# Learned estimates of DFT results for materials that may not exist (not calculations)

- magnesium rhodium copper germanide MgRh<sub>4</sub>CuGe<sub>2</sub> [#123]: ML-r2SCAN elastic stiffness C66 78 GPa